Surrogate-model predictions

ML-estimated HSE06 run on wurtzite GaN [P63mc], Mn_Ga-Cl_i complex finished: binding energy (positive if they attract) (Mn_Ga(+1) + Cl_i(+1) → Mn_Ga–Cl_i(+2)) = 0.39 eV
ML-r2SCAN run on Y3Al5O12, Sn interstitial in the +2 charge state, garnet finished: hopping barrier for long-range diffusion = 1.17 eV
estimated HSE06 run on hexagonal La2O3, K on La's site next to interstitial Cu finished: binding energy (positive if they attract) (K_La(-1) + Cu_i(+2) → K_La–Cu_i(+1)) = 0.85 eV
ML-predicted HSE06 run on HfO2 [Pca21], Li_Hf-K_i pair finished: pair binding energy at total charge 0 = 1.36 eV